Machine-learning estimates, not calculations

crystal; system; theory; remark; +3/+2 charge-state transition energy above the VBM [eV]
rutile SnO2; complex of a single Si atom replacing Sn and the Mn-on-Sn substitution at nearest-neighbour separation; ML-HSE06; shallow levels aren't counted; 0.14